According to ML-GW (G0W0 from r²SCAN), PbZr$_{2}$SrO$_{6}$ [Pba2] has a predicted bandgap energy of 4.99 eV.
According to ML-HSE, Ge$_{12}$H$_{14}$Li$_{3}$N$_{16}$O$_{6}$ [P$\bar{1}$] has a predicted bandgap energy of 3.41 eV.
At the ML-HSE level, WNb$_{2}$O$_{6}$ [P4$_{2}$/mnm] shows a predicted bandgap energy of 0.41 eV.
According to an ML model of an optimally tuned hybrid with spin-orbit coupling, Ta$_{3}$La$_{3}$Ba$_{2}$N$_{6}$O$_{5}$ [P4/mmm] has a predicted bandgap energy of 1.28 eV.
At the ML-HSE level, CuS2O7 [P-1] shows a predicted bandgap energy of 4.21 eV.
According to ML-HSE06+D3, CuOHNa [P2$_{1}$/c] has a predicted bandgap energy of 3.02 eV.
At the ML-HSE level, Mo$_{3}$Li$_{4}$O$_{8}$ [C2] shows a predicted bandgap energy of 1.83 eV.
At the ML-HSE level, BaAcSi$_{6}$TcN$_{12}$ [P$\bar{3}$1m] shows a predicted bandgap energy of 1.64 eV.